Machine-learning estimates, not calculations

Calculations on Ni at a site normally held by Ce as a nearest neighbour of La at a site normally held by Ce in fluorite CeO2 with surrogate HSE06 (remark: shallow levels aren't counted) yield a transition level for -1/-2 relative to the VBM of 1.61 eV.

With ML-predicted HSE06, we obtain for Ti substituting for W next to Ti replacing a W atom in 2H-WSe2 (space group P63/mmc) (remark: shallow levels aren't counted) a thermodynamic -1/-2 level above the valence band of 0.54 eV.